ML-r2SCAN meta-GGA predicts that Ti2InSbPd11Pt [P4/mmm] has a plasma frequency of 2.56 eV.
ML-r2SCAN meta-GGA gives Ba2Co3NiSb4 [P42/mcm] a plasma frequency of 2.86 eV.
ML-r2SCAN meta-GGA predicts that Ba4Ta3Ga6RuO16 [Im-3m] has a plasma frequency of 1.56 eV.
ML-r2SCAN meta-GGA predicts that Hf2Zr4Si3Rh15 [Pbam] has a plasma frequency of 2.36 eV.
ML-r2SCAN meta-GGA gives MgRh2Sn2 [P-1] a plasma frequency of 3.54 eV.
ML-r2SCAN meta-GGA gives MnRhNi2 [P4/mmm] a plasma frequency of 5.56 eV.
ML-r2SCAN meta-GGA gives Pt5Cu3Zn [P-3m1] a plasma frequency of 6.42 eV.
ML-r2SCAN meta-GGA predicts that In3Mn8Al [P3m1] has a plasma frequency of 1.86 eV.
ML-r2SCAN meta-GGA gives TiRu3Ga2 [P4/mmm] a plasma frequency of 5.41 eV.
ML-r2SCAN meta-GGA gives SrPt2SbB [P4/nmm] a plasma frequency of 4.45 eV.
ML-r2SCAN+rVV10 predicts that Sr2LaAg5Sb6 [P4/nmm] has a plasma frequency of 4.03 eV.
ML-r2SCAN meta-GGA gives SrCaLa3AlAu2 [I4mm] a plasma frequency of 2.58 eV.
ML-r2SCAN meta-GGA gives RaAl3Ga2CoCuGe3 [Imm2] a plasma frequency of 3.49 eV.
ML-r2SCAN+rVV10 predicts that Cu2CaTe3 [P21/m] has a plasma frequency of 3.18 eV.
ML-r2SCAN+rVV10 predicts that Ca7Bi3N2 [I4/mmm] has a plasma frequency of 2.00 eV.
ML-r2SCAN meta-GGA gives Ba3Tl [Fm-3m] a plasma frequency of 2.41 eV.
ML-r2SCAN+rVV10 gives Hf2GeUTe2 [I4mm] a plasma frequency of 2.70 eV.
ML-r2SCAN meta-GGA predicts that Mo5N4 [Pnma] has a plasma frequency of 3.03 eV.
ML-r2SCAN+rVV10 predicts that CsNb2S4 [Pnnm] has a plasma frequency of 2.11 eV.
ML-r2SCAN meta-GGA gives Mg2Zr4In2B [I4/mmm] a plasma frequency of 2.76 eV.
ML-r2SCAN+rVV10 predicts that Cu4Sn4Bi3 [P-1] has a plasma frequency of 5.16 eV.
ML-r2SCAN+rVV10 predicts that PuHf10Te16Se2 [P4/nmm] has a plasma frequency of 1.95 eV.
ML-r2SCAN meta-GGA predicts that YNiCu4 [P-6m2] has a plasma frequency of 4.87 eV.
ML-r2SCAN meta-GGA gives ordered Ba0.5Ca0.5Mg5 [Pmmm] a plasma frequency of 4.20 eV.